Estimates for ideal, clean interfaces

1. PrMg2(100) (Fd-3m)/BaZrO3(100) (Pm-3m) junction: surrogate r2SCAN+rVV10 (remark: this method failed a lab check: work of separation) work of separation per unit area 1.94 J m⁻²
2. CaI2(0001) (P-3m1)/KHoS2(0001) (R-3m) junction: surrogate r2SCAN+rVV10 work of separation per unit area 0.14 J m⁻²
3. CdCN2(01-12) (R-3m)/TiNiSn(110) (F-43m) junction: surrogate r2SCAN+rVV10 work of separation per unit area 1.64 J m⁻²
4. Pm-3m PbTiO3(100) on F-43m BP(100): surrogate r2SCAN+rVV10 work of separation per unit area 2.04 J m⁻²
5. Fm-3m ErAs(100) on Fm-3m Rh2P(110): surrogate r2SCAN+rVV10 work of separation per unit area 2.01 J m⁻²
6. HfB2(10-11) (P6/mmm)/AlSb(111)B (F-43m) junction: surrogate r2SCAN+rVV10 (remark: this method failed a lab check: work of separation) work of separation per unit area 1.66 J m⁻²
7. Pb(111) on Nb2C(01−11) (anti-CdI2 structure): surrogate r2SCAN+rVV10 (remark: this method has passed no lab check, and failed one on pairs that react) interface separation energy 1.9 J m⁻²
8. Pb(001) on Mo5Si3(101) (W5Si3 structure): surrogate r2SCAN+rVV10 (remark: this method has passed no lab check, and failed one on pairs that react) interface separation energy 1.92 J m⁻²
9. PdTe(10-11) (P63/mmc)/HfZrO4(110) (P-1) [baddeleyite (110)] junction: surrogate r2SCAN+rVV10 (remark: this method failed a lab check: work of separation) work of separation per unit area 0.73 J m⁻²
10. CoAl(110) (Pm-3m)/ZnS(110) (F-43m) junction: surrogate r2SCAN+rVV10 (remark: this method failed a lab check: work of separation) work of separation per unit area 1.31 J m⁻²
11. P63/mmc Sm(0001) on Pnma PdSi(101): surrogate r2SCAN+rVV10 work of separation per unit area 3.05 J m⁻²
12. NiSi(011) (Pnma)/Ba2HfS4(001) (I4/mmm) junction: surrogate r2SCAN+rVV10 (remark: this method failed a lab check: work of separation) work of separation per unit area 1.15 J m⁻²